Approximate values: calculated results with some random noise added.

Method: approximate r2SCAN; property: segregation energy (from the interior of Si0.5Ge0.5); structure: substitutional Sb on Ge or Si sites at the Si₀.₅Ge₀.₅/Si(111) interface (1.95×10¹⁴ per cm²) (remark: the alloy is an ordered stand-in); value: -0.07 eV.
The approximate HSE06 data give the segregation energy (from the interior of GaAs) for Si in place of Al or Ga at the interface of AlAs on GaAs(001) (1.56×10¹⁴ per cm²) as -0.10 eV.
When substitutional Si on the Ga or In site at the In₀.₂₅Ga₀.₇₅As/GaAs(001) heterointerface (0.78×10¹⁴ per cm²) is treated with approximate r2SCAN, the segregation energy (from the interior of In0.25Ga0.75As) is about 0.03 eV.
Property: segregation energy (from the interior of Al0.25Ga0.75N); system: F as an interstitial at the interface of Al0.25Ga0.75N on GaN(0001) (2.85×10¹⁴ per cm²); approximate HSE06 value: 0.0 eV.
The approximate r2SCAN result for the segregation energy (from the interior of Si0.25Ge0.75) of the Ge/Si₀.₂₅Ge₀.₇₅(001) heterojunction with an interfacial Ge or Si atom replaced by N (0.79×10¹⁴ per cm²) (remark: another sort of site lies lower; the alloy is an ordered stand-in) is -0.04 eV.
System: Pb incorporated on Ge or Si sites at the boundary between the Ge layer and the underlying Si(110) (0.8×10¹⁴ per cm²); functional: approximate r2SCAN; segregation energy (from the interior of Si): 0.02 eV.
For substitutional Al on Ge or Si sites at the Si₀.₇₅Ge₀.₂₅/Si(001) interface (1.69×10¹⁴ per cm²) (remark: the alloy is an ordered stand-in), the segregation energy (from the interior of Si0.75Ge0.25) at the approximate r2SCAN level of theory is -0.03 eV.
The value we adopt for the approximate HSE06 segregation energy (from the interior of In0.5Ga0.5P) of Si in place of Ga or In at the interface of In0.5Ga0.5P on GaAs(001) (1.56×10¹⁴ per cm²) is about 0.1 eV.
The predicted segregation energy (from the interior of In0.5Ga0.5P) for substitutional Se on the As or P site at the In₀.₅Ga₀.₅P/GaAs(001) heterointerface (1.56×10¹⁴ per cm²), using approximate HSE06, is about 0.01 eV.
In the case of the Ge/Si₀.₂₅Ge₀.₇₅(001) heterojunction with an interfacial Ge or Si atom replaced by Sn (0.79×10¹⁴ per cm²) (remark: the alloy is an ordered stand-in), the segregation energy (from the interior of Ge) from approximate r2SCAN is 0.0 eV.
Our approximate HSE06 estimate of the segregation energy (from the interior of GaAs) for interstitial F at the Al₀.₂₅Ga₀.₇₅As/GaAs(001) interface (1.56×10¹⁴ per cm²) is about -0.6 eV.
This section concerns interstitial Cu at the Si₀.₅Ge₀.₅/Si(111) interface (0.65×10¹⁴ per cm²) (remark: another sort of site lies lower; the alloy is an ordered stand-in), whose segregation energy (from the interior of Si0.5Ge0.5) in approximate r2SCAN is about -0.2 eV.
We consider substitutional N on the As or P site at the In₀.₅Al₀.₅As/InP(001) heterointerface (1.43×10¹⁴ per cm²), for which the approximate r2SCAN segregation energy (from the interior of InP) is -0.3 eV.
For the segregation energy (from the interior of GaAs) of substitutional Se on the As or P site at the In₀.₅Ga₀.₅P/GaAs(001) heterointerface (1.56×10¹⁴ per cm²), approximate HSE06 yields about -0.1 eV.
For Pb incorporated on Ge or Si sites at the boundary between the Ge layer and the underlying Si(110) (1.59×10¹⁴ per cm²), the approximate r2SCAN segregation energy (from the interior of Ge) is about -0.01 eV.
